ML-hybrid DFT (HSE06) gives Ag2Cd3B2Te2Cl10 (P-42c, tetragonal) a predicted energy band gap of 2.93 eV. ML-hybrid DFT (HSE06) gives PbZr3O8 (I-42m, tetragonal) an electronic dielectric constant of 5.12. ML-r2SCAN+rVV10 with HSE06 band edges gives tellurium-site iodine (I(Te)) in cadmium telluride (P63mc, hexagonal) (at the chemical potential limit most favorable to the defect) (remark: further charges may be stable) a defect formation energy with E_F halfway between the VBM and CBM of 0.12 eV. ML-DFT (r2SCAN) gives Ga4Si3Se12 (I-42d, tetragonal) (temperature: 300) an average lattice thermal conductivity κ_L at room temperature without isotope scattering (Boltzmann transport equation, r2SCAN) of 2.75 W m-1 K-1. ML-r2SCAN with HSE06 band edges gives oxygen-site bromine (Br(O)) in ordered Cd0.2Zn0.8O (I-4m2, tetragonal) (remark: further charges may be stable) a (0/+) CTL above the VBM of 1.85 eV. ML-DFT (r2SCAN) gives RhSi/4H-SiC(000-1) an interfacial energy of 1.76 J m-2. ML-r2SCANh gives Al3O3N (P-3m1) (remark: without LO-TO splitting) a highest optical phonon frequency at Γ of 908 cm⁻¹. ML-DFT (r2SCAN) predicts that Y6Ge2Se3Te (C2/m, monoclinic) has a predicted energy band gap of 0.00 eV. ML-DFT (r2SCAN) gives Pt8La2As (P4/mmm, tetragonal) a predicted energy band gap of 0.00 eV. ML-r2SCAN on a learned potential's paths gives Va(Ge) migration in strontium digermanide (Imma, orthorhombic) (path: the easiest) a migration energy barrier of 0.52 eV. ML-DFT (r2SCAN) predicts that Ce and Fe on each other's sites in CeFe4Sb12 (Pnma) (charge: 0) has a formation energy of a pair of neighbouring anti-site defects of 3.82 eV. ML-HSE06 + SOC gives In0.625Al0.25Ga0.125As/ZnSe0.125Te0.875 on InP(001) (remark: this method failed a lab check) a conduction-band offset (second layer minus the first layer) of 1.05 eV. ML-DFT (r2SCAN) predicts that SrNb3Al6H4Pb2O20 (P3m1) has a modulus of rigidity of 82 GPa. ML-DFT (r2SCAN) gives amorphous Si46Ta26Y22Sr6 oxide (remark: a learned potential made the glass) an energy of formation of -3.15 eV per atom. ML-DFT (r2SCAN) gives CuDy3GeS7 (P63, hexagonal) a hole effective mass m_h* of 1.24 mₑ. an ML model of the study of adsorption in HSE06+D4 (starting from r2SCAN+rVV10's structures) predicts that the (010) surface of Ga2Ti (Fddd, orthorhombic) has a S adsorption energy (HSE06+D4) of -2.21 eV.